A fitted model's guesses for possibly hypothetical materials (not simulated directly).

We ran ML-DFT (r2SCAN) on the (131) surface of potassium lithium zirconium oxide (K<sub>3</sub>LiZr<sub>2</sub>O<sub>6</sub>) [C2/m, no. 12] and found that its ionization energy is 4.22 eV.

When cerium thorium manganese germanide (Ce<sub>2</sub>ThMn<sub>2</sub>Ge<sub>7</sub>) [Pbam, no. 55] is calculated with ML-r²SCAN, quasi-harmonic to first order, the mean linear thermal expansion at 300 K by r2SCAN is 14.7 10⁻⁶/K.

We ran an ML model of a dielectric-dependent hybrid + SOC on β-AlIn0.25Ga0.75O3/β-AlGaO3 on β-Al0.5Ga1.5O3(010) (remark: this method failed a lab check) and found that its hole barrier from the first layer into the second is -0.06 eV.

When Ga on Bi's site in Bi4Ta3IO16 [P1] (in the growth that favours it most) is calculated with ML-r²SCAN with HSE06 band edges (remark: further charges may be stable), the formation energy with Fermi level in mid gap is 1.65 eV.